Properties predicted by machine learning for possibly hypothetical materials (not calculations)

## amorphous Ga₂O₃-Ta₂O₅ (molar ratio 87:13)
ML-r2SCAN+rVV10 results
remark: a learned potential made the glass
E_form: -2.18 eV/atom

## Pm-3m MgAu(110) on Pnma TiSi(001)
ML-r2SCAN+rVV10 results
remark: this method failed a lab check
ideal work of separation (W_sep): 2.03 J/m2

## ZrS3 (space group P21/m), As on S's site
ML-DD-RSH-CAM results
remark: further charges may be stable
acceptor ionization energy (0/−): 1.51 eV

## amorphous Si66Al34 oxynitride with 37% N
ML-r2SCAN with HSE06's shift results
remark: a learned potential made the glass; this method failed a lab check
estimated Tauc bandgap Eg: 5.41 eV